Estimated by a model fitted to DFT

α-Al2O3, Ag_Al-Y_Al pair / surrogate HSE06 / binding energy, neutral complex from neutral partners: 0.49 eV
cubic Sc2O3 in Ia-3, Si on Sc's site next to Y on Sc's site / surrogate HSE06 (remark: shallow levels aren't counted) / transition level below conduction band (+1/-1): 0.75 eV
c-Si, Cu_i-Mn_i complex / surrogate HSE06 (remark: shallow levels aren't counted) / depth of the +2/+1 level below the CBM: 0.62 eV
cubic BAs in F-43m, Ga on As's site next to Li on B's site / estimated HSE06 / energy gain upon Ga_As(0) + Li_B(-1) → Ga_As–Li_B(-1): 0.87 eV
zinc-blende InP in F-43m, Cl on P's site next to interstitial Mn / ML-HSE06 / binding energy (attraction positive) for Cl_P(+2) + Mn_i(0) → Cl_P–Mn_i(+2): 0.17 eV
rock-salt MgO, nearest-neighbor pair of a vacant oxygen site and fluorine at an oxygen site / ML-predicted HSE06 (remark: shallow levels aren't counted) / E(+1/0) − E_VBM: 6.43 eV
alpha-GaN, complex of Si substituting for N and a Ga vacancy / ML-predicted HSE06 (remark: shallow levels aren't counted) / location of ε(-2/-3) above the valence band edge: 3.19 eV
ZrO2 in P42/nmc, Mn atom at an interstitial site with charge +1, tetragonal / ML-predicted r2SCAN / kinetic barrier to long-range diffusion: 1.99 eV
germanium, Pd occupying one Ge site and one Li atom in an interstitial position side by side / surrogate HSE06 / binding energy with pair and constituents neutral: 0.88 eV
β-Ga2O3, nearest-neighbor pair of a Na atom occupying a Ga site and In substituting for Ga / ML-estimated HSE06 / binding energy for E_F pinned at mid-gap: -0.01 eV
anatase TiO2, F occupying one O site with Be at a site normally held by Ti as its nearest neighbour / ML-HSE06 / Fermi-level-dependent binding energy at mid-gap: 0.53 eV
2H-WS2 in P63/mmc, Ga on the W site paired with a Be atom at an interstitial site / ML-predicted HSE06 / reaction energy gain for Ga_W(-2) + Be_i(+1) → Ga_W–Be_i(-1): 2.58 eV
alpha-quartz SiO2 in P3221, nearest-neighbor pair of a K interstitial and a missing O atom / ML-HSE06 / binding energy (positive if they attract) (v_O(+2) + K_i(+1) → v_O–K_i(+3)): -1.18 eV
diamond (C), complex of cobalt replacing a carbon atom and substitutional magnesium on the carbon sublattice / surrogate HSE06 (remark: shallow levels aren't counted) / +3/+2 level relative to the VBM: 0.03 eV
rutile SnO2, Cd at a Sn site next to a Nb atom occupying a Sn site / ML-predicted HSE06 (remark: shallow levels aren't counted) / +1/0 level below the conduction band minimum: 2.44 eV
HfO2 in Pca21, complex of tantalum at a hafnium site and a Ti_Hf substitution / ML-estimated HSE06 (remark: shallow levels aren't counted) / thermodynamic +1/0 level above the valence band: 3.56 eV